Estimates from a network trained on simulations for materials that may not exist (not calculations)

We ran ML-r2SCAN+U on CaGe2AsO7 (space group C2) (remark: without LO-TO splitting) and found that its highest Γ-point phonon frequency is 875 1/cm.

We ran ML-r2SCANh on O8 Ti3 Zn2 (space group P31c, #159) (remark: without LO-TO splitting) and found that its highest Γ-point phonon frequency is 768 1/cm.

When Ag6 P3 Pd3 Sr3 W1 (space group Cmcm, #63) is calculated with ML-DFT-r2SCAN (remark: without LO-TO splitting), the highest Γ-point phonon frequency is 342 1/cm.

When Mg3SrO4 (space group Cm) is calculated with ML-DFT-r2SCAN (remark: without LO-TO splitting), the highest Γ-point phonon frequency is 637 1/cm.